Estimated by a model fitted to DFT

ML-HSE06 predicts that the nearest-neighbour pair of the Li interstitial and a single O interstitial in monoclinic ZrO2 (space group P21/c) has a binding energy of the pair in charge state -1 of 0.85 eV.
surrogate HSE06 gives the 1NN complex of the Al-on-Hf substitution with Hf occupying one O site in HfO2 (space group Pca21) a binding energy at E_F = the conduction band's bottom of 0.81 eV.